{"formula": "film of fcc Ag(100) on rhombohedral Bi2GeTe4(0001)", "xc": "ML-r2SCAN+rVV10", "dipole-induced potential shift at the interface [eV]": 0.04}